crystal; space group; case; method; remark; result
Ag3CdF12RhZr; P4_2nm; -; ML-HSE06; -; high-frequency dielectric constant 2.54
amorphous Ta0.44Ge0.24Ti0.23Si0.09O2.22; -; -; ML-r²SCAN+rVV10; a learned potential made the glass; E 81 GPa
Mg2S4Sn; Pnma; neutral V_S, under sulfur-rich conditions; ML-r2SCAN; -; ΔE_f 1.56 eV
F-43m AlP(110) on a P2_1/m HfS3(001) substrate, fit 2; -; -; ML-r²SCAN+rVV10; this method failed a lab check; work of separation (WoS) 0.24 J m-2